At the ML-r2SCAN+rVV10 level, Y<sub>6</sub>WO<sub>12</sub>(10-11) covered by t-HfO<sub>2</sub>(100) (remark: this method failed a lab check) shows a work of separation (WoS) of 2.65 J/m².